Predictions of a model fitted to DFT for materials that may not exist (not calculations):

Calculations on Ba$_2$Zn$_2$In$_3$Si$_2$Ge (space group I$\bar{4}$m2) with ML-r2SCAN yield a hyperbolic bandwidth of 0.055 eV.
With ML-r2SCAN, we obtain for LaZr$_6$Zn$_4$ (space group P$\bar{6}$m2) a hyperbolic bandwidth of 0.000 eV.
Calculations on Lu$_3$AsP$_2$ (space group Pnma) with ML-r2SCAN yield a hyperbolic bandwidth of 0.000 eV.
With ML-r2SCAN, we obtain for MnHgAl$_2$ (space group P4/mmm) a hyperbolic bandwidth of 0.000 eV.